Output of a DFT surrogate for materials that may not exist (not simulated directly).

amorphous Hf77Y18O5 oxide / ML-r2SCAN (remark: a learned potential made the glass) / static relative permittivity: 19.1
La4BiTe2Se (P4/mbm) / ML-r2SCAN+rVV10 / free-carrier plasma frequency: 3.57 eV
GdMn3V4O12 (Im-3), (301) surface / ML-r2SCAN / work function φ: 4.11 eV
amorphous As49Ge25S22Se4 / ML-r2SCAN+D3 (remark: a learned potential made the glass) / per-atom formation energy: -0.02 eV per atom
Ag5Al7 (Pm) / ML-r2SCAN / free-carrier plasma frequency: 6.55 eV
calcium lanthanum nickel phosphide (CaLa2Ni3P2) (Pmmm) / ML-r2SCAN+rVV10 / estimated band gap Eg: 0.00 eV
C2/c Lu2SiO5(10-1) grown on P-6m2 WC(11-20) / ML-r2SCAN+rVV10 (remark: this method failed a lab check) / interface separation energy: 1.88 J/m^2
Pb(111)/ScPO4(100) (zircon type) / ML-r2SCAN+rVV10 (remark: this method failed a lab check) / work of interfacial separation per unit area: 0.36 J/m^2
cesium zinc fluoride (CsZnF3) (I-4) / ML-r2SCAN / hole effective mass: 3.9 m0
V3Rh contact on In2AsP(001) / ML-r2SCAN / specific interfacial energy: 0.54 J/m^2
scandium vanadium germanide (ScVGe) (P-62m), (11-20)-oriented surface / ML-r2SCAN / E_surf: 1.73 J/m^2
Fm-3m Pt(100) grown on F-43m CdTe(100) / ML-r2SCAN+rVV10 (remark: this method failed a lab check) / interface separation energy: 2.54 J/m^2
yttrium tantalum oxide (Y3TaO7) (P-1) / ML-HSE06 / electronic dielectric constant: 4.00
HfTiTeWS (P3m1) / ML-r2SCAN+rVV10 / bulk elastic modulus: 120 GPa
crystalline Mo3Si on amorphous HfO2 / ML-r2SCAN (remark: a learned potential made the glass; this method failed a lab check) / effective gate work function φm,eff: 3.98 eV
strontium aluminum arsenide (Sr3AlAs3) (Pnma) / ML-r2SCAN / clamped-ion permittivity ε∞ computed with the r2SCAN functional: 8.02
titanium calcium oxide (Ti2CaO) (Cmcm), (150)-oriented surface / ML-r2SCAN / work function φ: 3.09 eV
yttrium titanium zirconium nitride (YTi2ZrN4) (R-3m) / ML-PBEsol / estimated band gap Eg: 0.00 eV
RbPO2F2 (Pnma), (001) surface / ML-r2SCAN / E_surf: 0.14 J/m^2
amorphous Si86Ta14 oxynitride with 26% N / ML-r2SCAN (remark: a learned potential made the glass) / per-atom formation energy: -2.32 eV per atom
(ClO2)Sc4Ge4OF27 (P1) / ML-r2SCAN+rVV10 / hole effective mass: 33 m0
Mg2MnAl3Ga12Co (P4/nmm) / ML-r2SCAN / G: 33.7 GPa
NiB32As32 (P-43m), beryllium substituting for boron / ML-r2SCAN+rVV10 with HSE06 band edges (remark: further charges may be stable) / (0/-1) acceptor level above the valence band: 0.12 eV
a-Al27.6Si14.2O34.9N23.3 / ML-r2SCAN (remark: a learned potential made the glass) / estimated band gap including tail states: 3.23 eV
intermetallic La2Ni2Au (Immm) / ML-r2SCAN+rVV10 / formation energy from the elements: -0.46 eV per atom
rubidium potassium sulfide (RbKS) (Pnma), rubidium vacancy, in the growth that favours it most / ML-r2SCAN+rVV10 with HSE06 band edges (remark: further charges may be stable) / ΔHf (EF = E_VBM + Eg/2): 0.19 eV
YGeRu (Pnnm) / ML-r2SCAN / formation energy from the elements: -0.78 eV per atom
wurtz-kesterite Li2ZnGeSe4, lithium antisite on the zinc site / ML-HSE06 (remark: further charges may be stable) / (+1/0) donor level above the valence band: 0.26 eV
potassium aluminum selenide (KAlSe2) (I4/mcm) / ML-r2SCAN+rVV10 (remark: without LO-TO splitting) / highest optical phonon frequency at Γ: 415 cm^-1
intermetallic Pd2RhAl2 (P4/mbm) / ML-r2SCAN / estimated band gap Eg: 0.00 eV
AcTiO3Cl (C2/m) / ML-r2SCAN / hole effective mass: 4.1 m0
BaGaO(BO3) (Pccn) / ML-r2SCAN / εs: 8.8